Estimated by a model fitted to DFT

diamond cubic Si, Se_Si-Cu_i | estimated HSE06 | E_b (isolated defects minus complex) for neutral pair from neutral constituents 0.78 eV
rutile GeO2 (P42/mnm), La on Ge's site next to a vacancy of Ge | estimated HSE06 | E_b (isolated defects minus complex) for La_Ge′ + V_Ge′′′′ → (La_Ge–V_Ge)′′′′′ -0.36 eV
InGaZnO4 (P2/m), Si_Zn-N_i, long-range-ordered alloy | ML-HSE06 | E_b (isolated defects minus complex) for Si_Zn^•• + N_i^• → (Si_Zn–N_i)^••• -0.61 eV
zinc-blende GaP (F-43m), In on Ga's site next to interstitial H | ML-predicted HSE06 | E_b (isolated defects minus complex) for neutral pair from neutral constituents 0.02 eV
2H-WS2 (P63/mmc), O on S's site next to Sr on W's site | estimated HSE06 | E_b (isolated defects minus complex) for Fermi level at the conduction band minimum 0.95 eV
ferroelectric orthorhombic HfO2, Cr_i-H_i | ML-predicted HSE06 | E_b (isolated defects minus complex) for Cr_i^•••• + H_i^• → (Cr_i–H_i)^••••• -0.47 eV
monoclinic ZrO2 (P21/c), Ge_Zr-Si_Zr | ML-estimated HSE06 | E_b (isolated defects minus complex) for neutral pair from neutral constituents 0.61 eV
HfZrO4 (Pc), Ge_Zr-Ta_Zr, long-range-ordered alloy | surrogate HSE06 | E_b (isolated defects minus complex) for Ge_Zr′′ + Ta_Zr^• → (Ge_Zr–Ta_Zr)′ 0.44 eV
A-La2O3, Mo_La-Ni_i | estimated HSE06 | E_b (isolated defects minus complex) for Mo_La′′′ + Ni_i′ → (Mo_La–Ni_i)′′′′ 1.11 eV
beta-Si3N4 (P63/m), O on N's site next to Zn on Si's site | estimated HSE06 | E_b (isolated defects minus complex) for O_N^• + Zn_Si′′ → (O_N–Zn_Si)′ 2.38 eV
cubic Y2O3 (Ia-3), Be_Y-Li_Y | ML-estimated HSE06 | E_b (isolated defects minus complex) for Be_Y^• + Li_Y^× → (Be_Y–Li_Y)^• 1.63 eV
ZrSiO4 (I41/amd), Ca on Si's site next to Ta on Zr's site | estimated HSE06 | E_b (isolated defects minus complex) for Ca_Si′′ + Ta_Zr′ → (Ca_Si–Ta_Zr)′′′ -0.19 eV
Cu2O (Pn-3m), Al on Cu's site next to interstitial Ni | ML-HSE06 | E_b (isolated defects minus complex) for Fermi level in the middle of the gap 0.08 eV
rutile TiO2, K atom occupying a Ti lattice site complexed with a Mg atom occupying a Ti lattice site | ML-estimated HSE06 | E_b (isolated defects minus complex) for K_Ti^• + Mg_Ti′′ → (K_Ti–Mg_Ti)′ 0.65 eV
rhombohedral LaAlO3 (R-3c), Ta_La-Zr_Al | estimated HSE06 | E_b (isolated defects minus complex) for Ta_La′ + Zr_Al^• → (Ta_La–Zr_Al)^× 0.56 eV
wurtzite GaN (P63mc), C_N-Na_i | ML-predicted HSE06 | E_b (isolated defects minus complex) for neutral pair from neutral constituents 3.06 eV
cubic BAs, Ba_B-S_As | estimated HSE06 | E_b (isolated defects minus complex) for neutral pair from neutral constituents 2.53 eV
wurtzite ZnO (P63mc), In_Zn-F_i | ML-HSE06 | E_b (isolated defects minus complex) for Fermi level at the conduction band minimum 0.72 eV
α-Al2O3, C_Al-Li_Al | estimated HSE06 | E_b (isolated defects minus complex) for C_Al^• + Li_Al′′ → (C_Al–Li_Al)′ 1.63 eV
3C-SiC, Te_Si-V_Si | estimated HSE06 | E_b (isolated defects minus complex) for neutral pair from neutral constituents 3 eV
bixbyite In2O3 (Ia-3), Mo on In's site next to interstitial H | estimated HSE06 | E_b (isolated defects minus complex) for Mo_In^• + H_i^• → (Mo_In–H_i)^•• -0.3 eV
periclase (MgO), Ba_Mg-O_Mg | estimated HSE06 | E_b (isolated defects minus complex) for Ba_Mg^× + O_Mg^• → (Ba_Mg–O_Mg)^• 1.25 eV
α-quartz SiO2 (P3221), N on O's site next to interstitial vanadium (V, which isn't a vacancy) | estimated HSE06 | E_b (isolated defects minus complex) for N_O^× + vanadium_i^•• → (N_O–vanadium_i)^•• 1.2 eV
wurtzite BeO, In_Be-Na_i | surrogate HSE06 | E_b (isolated defects minus complex) for In_Be′ + Na_i′ → (In_Be–Na_i)′′ 1.43 eV
cubic Sc2O3, Zr_Sc-Be_i | ML-HSE06 | E_b (isolated defects minus complex) for Zr_Sc^• + Be_i^•• → (Zr_Sc–Be_i)^••• -0.47 eV
sinoite (Si2N2O), Te_N-Zn_Si | ML-HSE06 | E_b (isolated defects minus complex) for neutral pair from neutral constituents 6.56 eV
Ge-I, Sn_Ge-Ni_i | estimated HSE06 | E_b (isolated defects minus complex) for Sn_Ge^× + Ni_i^× → (Sn_Ge–Ni_i)^× -0.03 eV
cubic GaAs, Y_Ga-Cr_i | ML-HSE06 | E_b (isolated defects minus complex) for neutral pair from neutral constituents 0.22 eV
wurtzite AlN (P63mc), In_Al-Zr_Al | estimated HSE06 | E_b (isolated defects minus complex) for In_Al^× + Zr_Al′ → (In_Al–Zr_Al)′ 0.28 eV
ceria (CeO2), Zn_Ce-Mn_i | ML-estimated HSE06 | E_b (isolated defects minus complex) for Zn_Ce′′ + Mn_i^••• → (Zn_Ce–Mn_i)^• 2.4 eV
CuAu-I ordered InGaAs2 (P-4m2), vacancy of Ga next to a vacancy of In, an ordered alloy | ML-HSE06 | E_b (isolated defects minus complex) for neutral pair from neutral constituents 1.31 eV
beta-Ga2O3 (C2/m), F_i-O_i | estimated HSE06 | E_b (isolated defects minus complex) for Fermi level at the host's own trapped hole's level 0.3 eV